## junction between In<sub>0.1875</sub>Al<sub>0.8125</sub>As and AlAs<sub>0.3125</sub>P<sub>0.6875</sub> on Hg<sub>0.375</sub>Cd<sub>0.625</sub>S(001)
ML-HSE06 with spin–orbit coupling results
predicted energy gap of In<sub>0.1875</sub>Al<sub>0.8125</sub>As: 1.8 eV

## ZnNi<sub>5</sub> [Cm]
ML-r²SCAN results
Drude plasma energy (maximum over directions): 5.7 eV

## CrTeNi<sub>6</sub> [P4/mmm]
ML-r²SCAN results
Poisson's ratio: 0.31

## LiSnI<sub>3</sub> [P-1]
ML-r2SCAN+rVV10 shifted to the HSE06 gap results
direct absorption onset at α = 1 μm⁻¹: 3.0 eV